Properties predicted by machine learning for real and hypothetical materials

| Formula | Space group | System | Method | Remark | Result |
|---|---|---|---|---|---|
| cubic Au3InB | Pm-3m | (110) surface | ML-r2SCAN meta-GGA | - | surface energy 0.6 J/m² |
| amorphous Ta39Si33Al23Ni5 oxynitride with 44% N | - | - | ML-r2SCAN meta-GGA | a learned potential made the glass | static dielectric constant 13 |
| LaGeNbSe5 | P4/nmm | - | ML-r2SCAN+rVV10 | - | bulk modulus 50 GPa |
| rhombohedral TaTi2Sb2S10 | R-3m | - | ML-r2SCAN+rVV10 | - | bulk modulus 38 GPa |
| tetragonal Cu2AgIn | P4/mmm | - | ML-r2SCAN meta-GGA | - | bulk modulus 114 GPa |
| amorphous Se0.62Ge0.35As0.03 | - | - | ML-r2SCAN with HSE06's shift | a learned potential made the glass; this method failed a lab check | predicted Tauc gap 1.4 eV |
| Sc2BiKS5 | Cmc21 | - | ML-r2SCAN and r2SCAN+rVV10 | - | electronic permittivity 7.1 |
| Nb5B6 (010)/cubic CdS (110), coincidence cell 2 | - | - | ML-r2SCAN+rVV10 | this method failed a lab check | work of separation 2.5 J/m² |